Values estimated by a neural network (not first-principles results)

ML-r2SCAN+rVV10 run on CuPd(110) on KMgF3(110) (cubic perovskite structure) finished: interface distance d_int = 2.11 Å
ML-r2SCAN+rVV10 run on Ag (111) on top of Ti₅Si₃ (101̄0) finished: interface distance d_int = 2.07 Å
ML-r2SCAN+rVV10 run on Pt(111) on MgSiN2(100) (β-NaFeO2 structure) finished: interface distance d_int = 2.06 Å
ML-r2SCAN+rVV10 run on Mo (110) on top of B-terminated MoB₂ (0001) finished: interface distance d_int = 1.84 Å
ML-r2SCAN+rVV10 run on TiAl (101) on top of Ta₂O₅ (100) finished: interface distance d_int = 1.38 Å
ML-r2SCAN+rVV10 run on Cr(110) on YB2(10−11) (aluminium diboride structure) finished: interface distance d_int = 1.85 Å
ML-r2SCAN+rVV10 run on Cd(0001) on N-ended TaN(10−12) (tungsten carbide structure) finished: interface distance d_int = 2.04 Å
ML-r2SCAN+rVV10 run on In (101) on top of Pt₂Si (100) finished: interface distance d_int = 2.22 Å
ML-r2SCAN+rVV10 run on Ta (110) on top of MgO (001) finished: interface distance d_int = 2.52 Å
ML-r2SCAN+rVV10 run on Rh (111) on top of LaAlO₃ (101̄4) finished: interface distance d_int = 1.91 Å
ML-r2SCAN+rVV10 run on Pt (001) on top of Al-terminated LiAlO₂ (101) finished: interface distance d_int = 1.68 Å
ML-r2SCAN+rVV10 run on Ga(010) on LiYF4(112) (scheelite structure) finished: interface distance d_int = 2.04 Å